ML-r2SCAN+rVV10 gives MgGeO<sub>3</sub>(010) deposited on cubic C(111) (remark: this method failed a lab check) a work of separation per unit area of 2.27 J/m². ML-r2SCAN+rVV10 predicts that Zr<sub>5</sub>Te<sub>4</sub>(100) deposited on TiSi(110) (remark: this method failed a lab check) has a work of separation per unit area of 1.18 J/m². ML-r2SCAN+rVV10 gives CoGa(111) deposited on Ni<sub>3</sub>P(110) (remark: this method failed a lab check) a work of separation per unit area of 3.46 J/m². ML-r2SCAN+rVV10 gives CoPt(100) deposited on MoB(001) (remark: this method failed a lab check) a work of separation per unit area of 4.33 J/m².